Predictions of a model fitted to DFT for possibly hypothetical materials (not simulated directly).

an ML model of a learned potential gives non-crystalline germanium-selenium-sulfur (30 at.% Ge, 51 at.% Se and 19 at.% S) a density of 3.52 g/cm³.
ML-r2SCAN+U predicts that MgMnF6 [R-3, #148] (300 K) has an isotopically pure lattice thermal conductivity of 8.5 W/(m K).
ML-DFT (r2SCAN) predicts that ZnMo8O10 [I41md] has a plasma frequency of 1.44 eV.
ML-hybrid DFT (HSE06) gives AgCsTe2 [C2/m, #12] an electronic permittivity of 7.61.
ML-r2SCAN+rVV10 gives amorphous Hf63Mo33Zr4 oxynitride with 6% N (remark: a learned potential made the glass) a formation energy of -3.11 eV/atom.
ML-r2SCAN with HSE06's shift gives non-crystalline Pb28Ta8.5Nb4.1O59.4 (remark: a learned potential made the glass; this method failed a lab check) an estimated Tauc gap of 3.26 eV.
ML-r2SCANh gives LiAlC2N4 [Pbcn, #60] a static dielectric constant of 9.7.
ML-hybrid DFT (HSE06) gives a (001) slab of Pb2Pt3Mn4O12 [I41/acd, #142] (from the bulk band edges) an ionization energy of 5.06 eV.